Q: What does ML-DFT-r2SCAN give for a neutral vacant O site (VO) in monoclinic Cu3SnO5 (Cm, no. 8) (O-rich regime)?
A: The ΔEf is 2.33 eV.

Q: What does ML-DFT-r2SCAN give for a neutral vacant Sr site (VSr) in monoclinic Sr5Nb2Al4O17 (P21, no. 4) (Sr-rich regime)?
A: The ΔEf is 9.42 eV.

Task: estimate the ML-DFT-r2SCAN result for a neutral vacant Ge site (VGe) in hexagonal LaFeGe (P63/mmc, no. 194) (Ge-rich regime).
Answer: ΔEf 2.86 eV

Q: What does ML-DFT-r2SCAN give for a neutral vacant O site (VO) in monoclinic SrTeO3 (P21/m, no. 11) (O-rich regime)?
A: The ΔEf is 2.87 eV.

Q: What does ML-DFT-r2SCAN give for a neutral Ir vacancy in Ir5Al6 (Immm) (Ir-rich)?
A: The ΔEf is 1.53 eV.

Task: estimate the ML-DFT-r2SCAN result for a neutral vacant Pt site (VPt) in cubic MnPt (Pm-3m, no. 221) (Pt-rich regime).
Answer: ΔEf 2.06 eV

Task: estimate the ML-r²SCAN+rVV10 result for a neutral vacant Cl site (VCl) in triclinic C10H12Cl2GaN4O2 (P-1, no. 2) (Cl-rich regime).
Answer: ΔEf 3.13 eV

Task: estimate the ML-DFT-r2SCAN result for a neutral vacant Ir site (VIr) in monoclinic Pd2IrTe6 (C2/m, no. 12) (Ir-rich regime).
Answer: ΔEf 1.86 eV

Task: estimate the ML-r²SCAN+rVV10 result for a neutral vacant K site (VK) in orthorhombic K2Li2SnTe4 (Fmm2, no. 42) (K-rich regime).
Answer: ΔEf 3.28 eV

Task: estimate the ML-DFT-r2SCAN result for a neutral vacant O site (VO) in orthorhombic YRhO3 (Pnma, no. 62) (O-rich regime).
Answer: ΔEf 3.90 eV

Q: What does ML-DFT-r2SCAN give for a neutral Ge vacancy in La5Nd5Si3Ge3 (I4/mcm) (Ge-rich)?
A: The ΔEf is 2.95 eV.

Q: What does ML-r²SCAN+U give for a neutral vacant O site (VO) in monoclinic InPO4 (P21, no. 4) (O-rich regime)?
A: The ΔEf is 4.15 eV.